# ML estimates for possibly hypothetical materials

* LiTa$_3$O$_8$(010)/TiS$_3$(001) stack: ML-r2SCAN+rVV10 with HSE06 band edges barrier height for electrons going from the substrate to the film 1.4 eV
* AlN(0001)A/hexagonal MoTe$_2$(0001) stack: ML-r2SCAN+rVV10 with HSE06 band edges barrier height for electrons going from the substrate to the film 2.8 eV
* rhombohedral Al$_2$O$_3$(0001)/BaSnO$_3$(100) stack: ML-r2SCAN+rVV10 with HSE06 band edges barrier height for electrons going from the substrate to the film 4.8 eV
* Ge$_2$Sb$_2$Te$_5$(0001)/SnO$_2$(100) stack: ML-r2SCAN+rVV10 with HSE06 band edges barrier height for electrons going from the substrate to the film 0.8 eV
* LaYO$_3$(100)/SrNiF$_6$(10$\bar{1}$0) stack: ML-r2SCAN+rVV10 with HSE06 band edges barrier height for electrons going from the substrate to the film 4.9 eV
* InGaN$_2$(100) [wurtzite (11-20)]/Bi$_2$S$_3$(100) stack: ML-r2SCAN+rVV10 with HSE06 band edges barrier height for electrons going from the substrate to the film 0.2 eV
* MgO$_2$H$_2$(0001)/AlInP$_2$(100) [zincblende (110)] stack: ML-r2SCAN+rVV10 with HSE06 band edges barrier height for electrons going from the substrate to the film 4.1 eV
* cubic CdSe(110)/SmSI(0001) stack: ML-r2SCAN+rVV10 with HSE06 band edges (remark: 4f levels left out) barrier height for electrons going from the substrate to the film -1.1 eV
* Lu$_2$WO$_6$(100)/Na$_3$OCl(100) stack: ML-r2SCAN+rVV10 with HSE06 band edges barrier height for electrons going from the substrate to the film -0.2 eV
* MgTa$_2$O$_6$(101)/HgCdTe$_2$(100) [zincblende (110)] stack: ML-r2SCAN+rVV10 with HSE06 band edges barrier height for electrons going from the substrate to the film 1.3 eV
* ScTaO$_4$(110)/WS$_2$(0001) stack: ML-r2SCAN+rVV10 with HSE06 band edges barrier height for electrons going from the substrate to the film 1.8 eV
* cubic CdSe(110)/RbSmS$_2$(10$\bar{1}$1) stack, lattice match 2: ML-r2SCAN+rVV10 with HSE06 band edges (remark: 4f levels left out) barrier height for electrons going from the substrate to the film -1.2 eV
* SrO(100)/BaMg$_2$Bi$_2$(0001) stack: ML-r2SCAN+rVV10 with HSE06 band edges barrier height for electrons going from the substrate to the film 0.8 eV
* ScVO$_4$(110)/BeTe(110) stack: ML-r2SCAN+rVV10 with HSE06 band edges barrier height for electrons going from the substrate to the film -2.0 eV
* NaN$_3$(01$\bar{1}$2)/CaCN$_2$(01$\bar{1}$2) stack: ML-r2SCAN+rVV10 with HSE06 band edges barrier height for electrons going from the substrate to the film -0.3 eV
* Ba$_3$SiO$_5$(112)/ZnTe(110) stack: ML-r2SCAN+rVV10 with HSE06 band edges barrier height for electrons going from the substrate to the film 3.0 eV